# ML estimates for real and hypothetical materials (not first-principles results)

Calculations on Co3NbO8 (P1) with ML-r²SCAN+U yield a formation energy from the elements of -1.5 eV atom⁻¹.

With ML-r²SCAN+rVV10, we obtain for RuSe2O6 (Pa-3) a formation energy from the elements of -0.9 eV atom⁻¹.